Output of a DFT surrogate for materials that may not exist

At the ML-r2SCAN+rVV10 level, BiInLiAgTe₄ [I4̄] (at 300 K) shows an isotopically pure lattice thermal conductivity of 0.81 W/(m·K).
According to ML-r2SCAN+rVV10, RuCaSiSe₅(010) [Pc] has a γ_surf of 0.56 J m-2.